Crystal; Space group; Case; Theory; Remark; Result
Cs₂YbF₅; #12; temperature: 300 K; ML-r2SCAN meta-GGA; -; monoisotopic lattice thermal conductivity 1.14 W m⁻¹ K⁻¹
Ru₂Ba; #60; -; ML-r2SCAN meta-GGA; -; elastic shear modulus 20.1 GPa
Cu₂VSiS₄; #121; temperature: 300 K; ML-r2SCAN meta-GGA; -; monoisotopic lattice thermal conductivity 7.1 W m⁻¹ K⁻¹
calcium selenide (010) surface; #40; -; ML-r2SCAN meta-GGA; -; E_vac − E_VBM 4.91 eV
ZrTiCu₄; #123; -; ML-r2SCAN meta-GGA; -; ħω_p 2.71 eV
Hf₂CoSi₂; #12; -; ML-r2SCAN meta-GGA; -; ΔE_f -0.83 eV atom⁻¹
Sr₂FeCrO₆; #1; -; ML-r²SCAN+U and HSE06; -; electronic dielectric constant 6.26
HfTi₂P₆ (101̄4) surface; #166; -; ML-r2SCAN meta-GGA; -; work function φ 4.76 eV
BaSc₄Ti₂O₁₁; #15; -; ML-HSE06 hybrid DFT; -; predicted E_gap 4.78 eV
Ta2Zn18Cu15Ag3W4; Amm2; -; ML-r2SCAN meta-GGA; -; ħω_p 3.19 eV
Ag₃Fe₅Co (011̄2) surface; #164; -; ML-r2SCAN meta-GGA; -; E_surf 1.57 J m⁻²
orthorhombic ZnGeN₂(010)/monoclinic ZnAs₂(100) heterostructure; -; -; ML-r²SCAN+rVV10 with HSE06 band edges; -; valence band offset E_v(ZnGeN₂) − E_v(ZnAs₂) -1.75 eV
silver bismuth telluride; #166; N-on-Te substitution (N_Te); ML-r²SCAN with HSE06 band edges; further charges may be stable; ε(0/1-) − E_v 0.00 eV
ErGa₃/InAlAs₂(001) stack; -; -; ML-r2SCAN meta-GGA; -; interfacial energy -0.02 J m⁻²
orthorhombic antiperovskite Sr₃SiO(001) with a monoclinic TaSb₂(201̄) overlayer, lattice match 2; -; -; ML-r²SCAN+rVV10; this method failed a lab check; ideal work of separation (W_sep) 1.21 J m⁻²
Fe₅Mg; #65; -; ML-r2SCAN meta-GGA; -; ħω_p 5.42 eV
BaTiO₃/LaGaO₃ heterostructure, strained to K₀.₅Ag₀.₅NbO₃ (001); -; -; an ML model of a dielectric-dependent hybrid + spin-orbit coupling; this method failed a lab check; valence band offset E_v(BaTiO₃) − E_v(LaGaO₃) 0.32 eV
MnZn₂NiSeS₃; #10; -; ML-r²SCAN+rVV10; -; B_0 70 GPa
Li₂CdGeSe₂O₂; #48; -; ML-HSE06 hybrid DFT; -; electronic dielectric constant 4.27
RbDyS2; R-3m; F on S's site; ML-HSE06 hybrid DFT; "further charges may be stable; 4f levels left out"; ε(0/1-) − E_v 3.45 eV
a-Te₀.₃₈Si₀.₂₈Sb₀.₂₁Ge₀.₁₃; -; -; ML-r²SCAN with HSE06's shift; "a learned potential made the glass; this method failed a lab check"; predicted optical gap E_opt from Tauc extrapolation 0.65 eV
Cs2LiScSb2; Ibam; -; ML-r²SCAN and r²SCAN+rVV10; -; low-frequency dielectric constant 11.0
amorphous Si70Al17P13 oxide; -; -; ML-r²SCAN+rVV10; a learned potential made the glass; gravimetric density 2.29 g cm⁻³
SrPtCu2; P3121; -; ML-r2SCAN meta-GGA; -; ħω_p 3.22 eV